{"compound": "interface of In₀.₈₁₂₅Al₀.₁₈₇₅As₀.₆₈₇₅P₀.₃₁₂₅ with MgS₀.₃₁₂₅Se₀.₆₈₇₅ on InP(001)", "method": "ML-HSE06 + spin-orbit coupling", "remark": "this method failed a lab check", "VBO (In₀.₈₁₂₅Al₀.₁₈₇₅As₀.₆₈₇₅P₀.₃₁₂₅ relative to MgS₀.₃₁₂₅Se₀.₆₈₇₅) [eV]": 1.77}
{"compound": "AgAu₆Pd (017)", "space_group": "Amm2, no. 38", "method": "ML-r²SCAN", "surface energy [J m⁻²]": 1.01}
{"compound": "hexagonal GaS(0001) on an orthorhombic CsCuO(110) substrate", "method": "ML-r2SCAN+rVV10", "remark": "this method failed a lab check", "separation work [J m⁻²]": 0.23}
{"compound": "Ca₄O₅Zn (312̄)", "space_group": "C2/m, no. 12", "method": "an ML model of the study of adsorption in HSE06+D4 (starting from r2SCAN's structures)", "adsorption energy E_ads of NH₃ calculated using HSE06 with the D4 dispersion correction [eV]": -0.75}
{"compound": "rock-salt LiF(100) on a monoclinic Ga₂Se₃(010) substrate", "method": "ML-r2SCAN+rVV10", "remark": "this method failed a lab check", "separation work [J m⁻²]": 0.27}
{"compound": "DyNiSb", "space_group": "P6₃mc, no. 186", "method": "ML-r2SCAN, from the Fermi surface", "⟨ħω_p⟩ [eV]": 1.69}
{"compound": "monoclinic Ca₃V₂O₈(100) on an orthorhombic LiC(011) substrate", "method": "ML-r2SCAN+rVV10 with HSE06 band edges", "VBO (Ca₃V₂O₈ relative to LiC) [eV]": -1.06}
{"compound": "Bi₃GdGe₂O₁₀", "space_group": "C2, no. 5", "method": "ML-r²SCAN", "average electron effective mass [m_e]": 0.64}
{"compound": "SrCa3Mg4Be12O20", "space_group": "P4bm", "method": "ML-r2SCAN+U", "formation energy from the elements [eV atom⁻¹]": -3.01}
{"compound": "FNiOTl", "space_group": "P2₁/c, no. 14", "method": "ML-r2SCAN+rVV10 and HSE06", "static ε_r": 16.2}
{"compound": "Al0.6875Ga0.3125As0.375Sb0.625/In0.5Al0.5As0.5P0.5 on InP(001)", "method": "ML-HSE06 + spin-orbit coupling", "remark": "this method failed a lab check", "VBO (Al₀.₆₈₇₅Ga₀.₃₁₂₅As₀.₃₇₅Sb₀.₆₂₅ relative to In₀.₅Al₀.₅As₀.₅P₀.₅) [eV]": 0.67}
{"compound": "a-ZrO₂/AgMo interface", "method": "ML-r²SCAN", "remark": "a learned potential made the glass; this method failed a lab check", "EWF [eV]": 3.94}
{"compound": "S₂Sc₅Se₆", "space_group": "P4₃32, no. 212", "method": "ML-r2SCAN+rVV10", "predicted E_g [eV]": 0.00}
{"compound": "Cu₂O₃Rb₂", "space_group": "Ima2, no. 46", "method": "ML-r2SCAN+U", "modulus of elasticity in shear [GPa]": 17.4}
{"compound": "melt-quenched amorphous Zn₀.₄₂Ge₀.₂₅W₀.₂₃In₀.₁O₁.₇₆", "method": "ML-r2SCAN+rVV10", "remark": "a learned potential made the glass", "modulus of elasticity [GPa]": 65}
{"compound": "CrI (041)", "space_group": "Cmcm, no. 63", "method": "ML-r2SCAN+rVV10", "valence band maximum below the vacuum level [eV]": 4.53}
{"compound": "melt-quenched amorphous Se₀.₃₉As₀.₃₅Te₀.₁₈Ge₀.₀₈", "method": "ML-r2SCAN+rVV10", "remark": "a learned potential made the glass", "modulus of elasticity [GPa]": 16.7}
{"compound": "AgCl₄Rb", "space_group": "C2/c, no. 15", "method": "ML-HSE", "predicted E_g [eV]": 2.11}
{"compound": "Ni₂Te₂Zr", "space_group": "P2₁/m, no. 11", "method": "ML-r²SCAN", "modulus of elasticity in shear [GPa]": 25.8}
{"compound": "V2Sn2GeSbOs2", "space_group": "P-6", "method": "ML-r²SCAN", "predicted E_g [eV]": 0.00}
{"compound": "N₃ScTi₅ (100)", "space_group": "C2/m, no. 12", "method": "ML-DFT-LDA", "surface energy [J m⁻²]": 2.19}
{"compound": "GaInMgSe₄", "space_group": "Fd3̄m, no. 227", "method": "ML-r²SCAN", "predicted E_g [eV]": 0.57}
{"compound": "CeRb₁₄SeTe₁₂Y₃", "space_group": "P3̄, no. 147", "system": "neutral V_Rb, Rb-rich limit", "method": "ML-r2SCAN+rVV10", "formation energy [eV]": 1.75}
{"compound": "Ca₂NNa₅", "space_group": "P3, no. 143", "method": "ML-r2SCAN+rVV10", "predicted E_g [eV]": 0.00}